Q: What does ML-r2SCAN+rVV10 give for La5GaO8 (space group Pnn2)?
A: The average electron effective mass is 1.5 m₀.

Q: What does ML-r2SCAN+rVV10 give for Ba2SnO3 (space group P21/c)?
A: The average electron effective mass is 0.9 m₀.

Q: What does ML-r2SCAN give for orthorhombic Na2SnPbSe3 (space group P222, #16)?
A: The average electron effective mass is 0.4 m₀.

Task: estimate the ML-r2SCAN+rVV10 result for orthorhombic In2AlAs3 (space group C2221, #20).
Answer: average electron effective mass 0.08 m₀